Properties predicted by machine learning for materials that may not exist (not simulated directly):

## Dy3CuSiO7 (P63)
ML-DFT (r2SCAN) results
vibrational Helmholtz free energy at 298 K: 36 meV/atom

## film of Th(100) on AlGaAs2(001) [zincblende (100)]
ML-r²SCAN+rVV10 results
interfacial dipole: -0.73 eV